Surrogate-model predictions

| formula | theory | remark | work of separation W_sep [J/m²] |
|---|---|---|---|
| scheelite CaWO4 (112) with a hexagonal CuS (0001) overlayer | estimated r²SCAN+rVV10 | this method failed a lab check: work of separation | 0.54 |
| tetragonal AgLaOS (001) with a tetragonal CdSnAs2 (100) overlayer | estimated r²SCAN+rVV10 | - | 0.83 |
| cubic HfO2 (110) with a rhombohedral B6As (10-11) overlayer | estimated r²SCAN+rVV10 | - | 0.95 |
| α-V3S (110) with a L12 ThRh3 (110) overlayer | estimated r²SCAN+rVV10 | - | 4.07 |